ML-r2SCAN+rVV10 gives Fr2BiCuCl6 (Fm-3m) a hole eff. mass of 0.59 m_0.
ML-r²SCAN gives Rb2VO3F (No. 107) a hole eff. mass of 2.58 m_0.
ML-r²SCAN gives Ag2P2SeO3 (No. 4) a hole eff. mass of 0.84 m_0.
ML-r²SCAN gives Pb3Sc4O12 (No. 146) a hole eff. mass of 5.4 m_0.